These calculated values have been blurred a little, so none is exact.

Evaluating the 3D migration barrier for Zn_i migration in GaAs (F-43m, zinc-blende, q=+2) with approximate DFT-HSE06 gives 0.04 eV.
The approximate DFT-r2SCAN result for the interface segregation energy with respect to a bulk-like site in GaN of In0.25Ga0.75N on GaN(0001) with F incorporated interstitially at the interface (2.85×10¹⁴ per cm²) is about -0.60 eV.
With the approximate r²SCAN+rVV10 with HSE06 band edges functional, the valence band discontinuity ΔE_v (positive if higher in CdPSe3) for SnSe2/CdPSe3 bilayer (remark: this method failed a lab check: barrier for holes) works out to 0.71 eV.
System: K_i migration in ZnSe (F-43m, zinc-blende, q=+1); functional: approximate DFT-HSE06; 3D migration barrier: about 0.9 eV.
The approximate DFT-r2SCAN prediction for the maximum saddle-point energy of jumps in which the solute moves of Ga migration by the vacancy mechanism in Y2O3 (Ia-3, bixbyite, on Y's site, paired with a vacancy of Y, charge -3) is 1.29 eV.
At the approximate r²SCAN+rVV10 level, the work of separation for Pnna BiNbO4(010) covered by R-3m Ba3V2O8(0001) is about 0.46 J m-2.
Modelling the (H_i–S_As) defect complex in CuAu-type In0.5Ga0.5As (an ordered alloy) with approximate DFT-HSE06, one finds that the binding energy of the complex for neutral pair from neutral constituents (> 0 is attractive) is about 0.23 eV.
Next is B at void site 1 (no neighbors) in the film of an a-Ti0.33Si0.67/Si contact (sample 2), where approximate r²SCAN (VASP, relaxed) puts the ΔE_seg (bulk reference) at -1.17 eV.
Question: For diffusion of the B_Si-V_Si complex in SiC (F-43m, 3C, q=0, unpaired electrons: 1), what is the 3D migration barrier in approximate DFT-HSE06? Answer: 6.8 eV.
Density functional theory with approximate DFT-HSE06 puts the metastable E_c − ε(-1/-2) for the point defect Mg_Zr in monoclinic ZrO2 at about 4.53 eV.
